Task: estimate the ML-r2SCAN+U result for Bi₃InO₇ (C222₁, No. 20).
Answer: longitudinal speed of sound 4.7 km/s

Q: What does ML-DFT (r2SCAN) give for KGe4O6 (P4/mmm)?
A: The longitudinal speed of sound is 5.5 km/s.

Task: estimate the ML-DFT (r2SCAN) result for Na₅AlAg₅Au₄ (P4/n, No. 85).
Answer: longitudinal speed of sound 3.1 km/s

Q: What does ML-r2SCAN+U give for V₅O₉ (P-1, No. 2)?
A: The longitudinal speed of sound is 8.5 km/s.